A fitted model's guesses for real and hypothetical materials (not calculations).

discandium trisulfide (No. 166), (0001) facet; ML-r²SCAN+rVV10; IP: 7.32 eV
6H-perovskite LiBa$_3$Ir$_2$O$_9$, (11-20) facet; ML-r2SCAN meta-GGA; IP: 4.88 eV
Cs2LiFe2SeF13 (P63mc), (0001) surface; ML-r2SCAN meta-GGA; IP: 6.77 eV
AgIn$_2$PSe$_2$ (No. 119), (0 0 1) facet; ML-r²SCAN+rVV10; IP: 5.51 eV
C$_7$H$_6$S$_4$ (No. 14), (0 0 1) facet; ML-r²SCAN+rVV10; IP: 4.84 eV
InGe$_3$N$_5$ (No. 6), (5 0 -4) facet; ML-r²SCAN+rVV10; IP: 5.55 eV
silver aluminum sulfide (Ag$_5$AlS$_4$) (No. 82), (1 1 0) facet; ML-r²SCAN+rVV10; IP: 5.88 eV
strontium hafnium oxide (No. 148), (01-12) facet; ML-r2SCAN meta-GGA; IP: 4.86 eV
gadolinium copper oxide (GdCuO$_4$) (No. 14), (1 1 -1) facet; ML-r2SCAN meta-GGA; IP: 6.06 eV
HgCd2BeTe4 (Pmc21), (010) surface; ML-r2SCAN meta-GGA; IP: 5.38 eV
lithium manganese aluminum bromide (Li$_5$Mn$_2$AlBr$_{12}$) (No. 2), (1 1 2) facet; ML-r2SCAN meta-GGA; IP: 6.50 eV
SiGe$_3$Te$_3$Se$_4$S (No. 2), (1 1 2) facet; ML-r²SCAN+rVV10; IP: 5.55 eV
Ba$_2$HgTeO$_6$ (No. 148), (21-34) facet; ML-r2SCAN meta-GGA; IP: 4.85 eV
Sr2Al2Ga4TeS9 (Cmce), (041) surface; ML-r²SCAN+rVV10; IP: 5.48 eV
Ca$_2$TeCl$_2$ (No. 164), (0001) facet; ML-r²SCAN+rVV10; IP: 5.63 eV
BiInO3 (Pnma), (121) surface; ML-r2SCAN meta-GGA; IP: 5.91 eV